Surrogate-model predictions

According to ML-HSE06, the vacancy-selenium pair (Vac$_{\mathrm{C}}$–Se$_{\mathrm{C}}$) in 4H-SiC (space group P6$_{3}$mc) has an E$_{b}$ (Se$_{\mathrm{C}}^{2+}$ + Vac$_{\mathrm{C}}^{0}$ ⇌ (Se$_{\mathrm{C}}$-Vac$_{\mathrm{C}}$)$^{2+}$, positive means attraction) of 1.22 eV.
At the ML-estimated HSE06 level, the nickel-nitrogen pair (Ni$_{\mathrm{Ti}}$–N$_{\mathrm{O}}$) in anatase TiO$_{2}$ shows an E$_{b}$ (neutral defects, positive means attraction) of 2.45 eV.
At the surrogate HSE06 level, the vacancy-nitrogen pair (Vac$_{\mathrm{Hf}}$–N$_{\mathrm{O}}$) in monoclinic HfO$_{2}$ (space group P2$_{1}$/c) shows an E$_{b}$ (N$_{\mathrm{O}}^{4+}$ + Vac$_{\mathrm{Hf}}^{0}$ ⇌ (N$_{\mathrm{O}}$-Vac$_{\mathrm{Hf}}$)$^{4+}$, positive means attraction) of 4.93 eV.
At the ML-predicted HSE06 level, the zinc-niobium pair (Zn$_{\mathrm{Ga}}$–Nb$_{\mathrm{Ga}}$) in GaSb-I shows an E$_{b}$ (Nb$_{\mathrm{Ga}}^{0}$ + Zn$_{\mathrm{Ga}}^{-}$ ⇌ (Nb$_{\mathrm{Ga}}$-Zn$_{\mathrm{Ga}}$)$^{-}$, positive means attraction) of 0 eV.
According to surrogate HSE06, the scandium-nitrogen pair (Sc$_{\mathrm{Hf}}$–N$_{\mathrm{O}}$) in zircon-type HfSiO$_{4}$ has an E$_{b}$ (neutral defects, positive means attraction) of 1.57 eV.
At the estimated HSE06 level, the palladium-carbon pair (Pd$_{\mathrm{Si}}$–C$_{\mathrm{Si}}$) in diamond cubic Si shows an E$_{b}$ (neutral defects, positive means attraction) of 0.62 eV.
According to surrogate HSE06, Sc on Si's site next to Se on N's site in Si2N2O (space group Cmc21) has an E$_{b}$ (E$_{F}$ = E$_{v}$ + E$_{g}$/2, positive means attraction) of 1.15 eV.
According to ML-HSE06, Y on Zn's site next to a vacancy of O in wurtzite ZnO (space group P63mc) has an E$_{b}$ (neutral defects, positive means attraction) of -0.09 eV.